Machine-learning estimates, not calculations

- Ti3AlN(111)/ZrH2(101) junction: ML-estimated r2SCAN+rVV10 separation work 3.1 J m⁻²
- Ag3Sn(001)/NaInSe2(01-12) junction: ML-estimated r2SCAN+rVV10 (remark: this method failed a lab check: work of separation) separation work 0.53 J m⁻²
- Ru(10-10)/TbHg(100) junction: ML-estimated r2SCAN+rVV10 separation work 4.09 J m⁻²
- TbMg(100)/Bi2TeO5(100) junction: ML-estimated r2SCAN+rVV10 (remark: this method failed a lab check: work of separation) separation work 3.62 J m⁻²
- Fd-3m PrPt2(100) on P6/mmm NbAu2(11-20): ML-estimated r2SCAN+rVV10 separation work 3.37 J m⁻²
- Ti6Ge5(110)/Cr2AlC(0001) junction: ML-estimated r2SCAN+rVV10 separation work 4.69 J m⁻²
- CaAg(010)/CsS(101) junction: ML-estimated r2SCAN+rVV10 (remark: this method failed a lab check: work of separation) separation work 1.17 J m⁻²
- Mo2GaC(10-10)/GdSb(100) junction: ML-estimated r2SCAN+rVV10 separation work 1.84 J m⁻²
- TaNi2(110)/MgSe(100) junction: ML-estimated r2SCAN+rVV10 (remark: this method failed a lab check: work of separation) separation work 1.69 J m⁻²
- Cd(0001)/LaAlO3(11−20): ML-estimated r2SCAN+rVV10 (remark: this method failed a lab check: a work of adhesion's change between two substrates) ideal work of separation (W_sep) 0.58 J m⁻²
- NbP(001)/ScAl3(110) junction: ML-estimated r2SCAN+rVV10 separation work 3.43 J m⁻²
- α-W(110)/TaSe3(001) junction: ML-estimated r2SCAN+rVV10 separation work 2.36 J m⁻²
- Ti3O(10-11)/TiGa3(001) junction: ML-estimated r2SCAN+rVV10 separation work 3.5 J m⁻²
- Cs(110)/InNbO4(010) junction: ML-estimated r2SCAN+rVV10 (remark: this method failed a lab check: work of separation) separation work 1.05 J m⁻²
- RbYS2(0001)/CaMg2Bi2(0001) junction: ML-estimated r2SCAN+rVV10 separation work 0.2 J m⁻²
- YIr2(110)/MgSc2S4(110) junction: ML-estimated r2SCAN+rVV10 (remark: this method failed a lab check: work of separation) separation work 2.18 J m⁻²
- Pnma Ni2Si(101) on Cmcm BaPd(010): ML-estimated r2SCAN+rVV10 separation work 1.91 J m⁻²
- La(111)/TaSi2(0001): ML-estimated r2SCAN+rVV10 (remark: this method has passed no lab check, and failed one on pairs that react) ideal work of separation (W_sep) 3 J m⁻²
- Fm-3m Cu(111) on P42/mnm MnF2(101): ML-estimated r2SCAN+rVV10 (remark: this method failed a lab check: work of separation) separation work 0.7 J m⁻²
- Pt3Si(110)/MnPd(001) junction: ML-estimated r2SCAN+rVV10 separation work 3.95 J m⁻²
- Y2C(10-14)/ScGe2(010) junction: ML-estimated r2SCAN+rVV10 separation work 3.1 J m⁻²
- Bi2Ir2O7(100)/BaHBr(001) junction: ML-estimated r2SCAN+rVV10 (remark: this method failed a lab check: work of separation) separation work 0.34 J m⁻²
- ZrTe(10-11)/MgMoO4(010) junction: ML-estimated r2SCAN+rVV10 (remark: this method failed a lab check: work of separation) separation work 0.97 J m⁻²
- Hf(0001)/Hf2Si(001) junction: ML-estimated r2SCAN+rVV10 separation work 3.73 J m⁻²
- P4/nmm CaHBr(001) on Fm-3m Li2O(111): ML-estimated r2SCAN+rVV10 separation work 0.21 J m⁻²
- TiN(001)/SnO2-ended BaSnO3(001): ML-estimated r2SCAN+rVV10 (remark: this method failed a lab check: a work of adhesion's change between two substrates) ideal work of separation (W_sep) 2.12 J m⁻²
- TaSb2(20-1)/Pd5B2(100) junction: ML-estimated r2SCAN+rVV10 separation work 2.37 J m⁻²
- SrPd5(0001)/SiC2N4(111) junction: ML-estimated r2SCAN+rVV10 (remark: this method failed a lab check: work of separation) separation work 1.42 J m⁻²
- P63/mcm Sc5Ge3(10-11) on Pm-3m MgAg(111): ML-estimated r2SCAN+rVV10 separation work 2.11 J m⁻²
- LuRh2(100)/PrCd(100) junction: ML-estimated r2SCAN+rVV10 separation work 3.75 J m⁻²
- Pm-3m VRh3(111) on R-3c NdAlO3(0001): ML-estimated r2SCAN+rVV10 (remark: this method failed a lab check: work of separation) separation work 1.63 J m⁻²
- WSi2(001)/Zr5Ge3(10-10) junction: ML-estimated r2SCAN+rVV10 separation work 4.17 J m⁻²